Machine-learning estimates, not calculations

Within surrogate r²SCAN+rVV10, the MoB₂(011̄2) (rhombohedral MoB₂ structure)–W(110) interface (remark: this method has passed no lab check, and failed one on pairs that react) is found to have a work of interfacial separation per unit area of 4.4 J/m^2.